ML estimates for known or invented materials:

Calculations on MoSe₂(0001) [P6₃/mmc]/SrMg₂N₂(101̄1) [P3̄m1] with ML-r2SCAN+rVV10 with HSE06 band edges yield a valence offset (film less substrate) of -0.6 eV.
With ML-r2SCAN+rVV10 with HSE06 band edges, we obtain for Fd-3m MgAl2O4(110) on C2/c BiVO4(010) a valence offset (film less substrate) of -0.5 eV.
Calculations on Fm-3m YN(100) on Fm-3m PbS(110) with ML-r2SCAN+rVV10 with HSE06 band edges yield a valence offset (film less substrate) of -0.3 eV.
Calculations on Sc₂O₂S(0001) [P6₃/mmc]/CuInSe₂(110) [I4̄2d], fit 2 with ML-r2SCAN+rVV10 with HSE06 band edges yield a valence offset (film less substrate) of -1.1 eV.
Calculations on SmSI(0001) [R3̄m]/ZrS₂(0001) [P3̄m1] with ML-r2SCAN+rVV10 with HSE06 band edges (remark: 4f levels left out) yield a valence offset (film less substrate) of 0.3 eV.
Calculations on LiH(100) [Fm3̄m]/Na₂HgO₂(001) [I4/mmm], fit 2 with ML-r2SCAN+rVV10 with HSE06 band edges yield a valence offset (film less substrate) of 0.7 eV.
With ML-r2SCAN+rVV10 with HSE06 band edges, we obtain for P-3m1 SrMg2N2(10-11) on Pcca BiGaO3(001) a valence offset (film less substrate) of 1.6 eV.
Calculations on RuGa₂(010) [Fddd]/Si₂N₂O(110) [Cmc2₁] with ML-r2SCAN+rVV10 with HSE06 band edges yield a valence offset (film less substrate) of 2.8 eV.
With ML-r2SCAN+rVV10 with HSE06 band edges, we obtain for As₂O₅(100) [P2₁2₁2₁]/ZrO₂(001) [P4₂/nmc] a valence offset (film less substrate) of -0.6 eV.
With ML-r2SCAN+rVV10 with HSE06 band edges, we obtain for BaSb₂O₆(101̄1) [P3̄1m]/WS₂(0001) [P6₃/mmc], fit 2 a valence offset (film less substrate) of -3.0 eV.
With ML-r2SCAN+rVV10 with HSE06 band edges, we obtain for Ia-3 Dy2O3(110) on R-3m RbTmS2(10-11) (remark: 4f levels left out) a valence offset (film less substrate) of -1.1 eV.
With ML-r2SCAN+rVV10 with HSE06 band edges, we obtain for HfSiO₄(101) [I4₁/amd]/BaSnO₃(100) [Pm3̄m] a valence offset (film less substrate) of -0.4 eV.